Surrogate-model predictions

Within ML-estimated HSE, the selenium–strontium complex (Se_O–Sr_Hf) in m-HfO2 is found to have a pair binding energy ((Se_O-Sr_Hf)^{2+} from Se_O^{2+} + Sr_Hf^{0}, positive = bound) of 3.04 eV.
Fe on Zr's site next to a vacancy of O in monoclinic ZrO2 (P21/c) was studied in ML-predicted HSE (remark: shallow levels aren't counted), where its transition level ε(0/+) measured from the VBM equals 2.61 eV.
The germanium–hydrogen complex (Ge_In–H_i) in InP was studied in ML-HSE (remark: shallow levels aren't counted), where its transition level ε(0/2+) measured from the VBM equals 0.75 eV.
The arsenic–sodium complex (As_N–Na_i) in GaN was studied in surrogate HSE (remark: shallow levels aren't counted), where its transition level ε(+/2+) measured from the VBM equals 0.02 eV.
Interstitial N next to interstitial Na in 4H-SiC (P63mc) was studied in ML-predicted HSE (remark: shallow levels aren't counted), where its transition level ε(0/+) measured from the VBM equals 1.28 eV.
Within estimated HSE, the carbon–rhenium complex (C_Si–Re_Si) in alpha-quartz SiO2 (remark: shallow levels aren't counted) is found to have a transition level ε(0/+) measured from the VBM of 4.2 eV.
Interstitial H next to interstitial Na in diamond cubic Si (Fd-3m) was studied in ML-HSE, where its pair binding energy ((H_i-Na_i)^{2+} from H_i^{+} + Na_i^{+}, positive = bound) equals -0.32 eV.
The carbon–fluorine complex (C_Zr–F_O) in monoclinic ordered Hf0.5Zr0.5O2 (Pc, monoclinic) (alloy with ordered site occupancy) was studied in ML-estimated HSE, where its pair binding energy ((C_Zr-F_O)^{5-} from C_Zr^{4-} + F_O^{-}, positive = bound) equals 1.85 eV.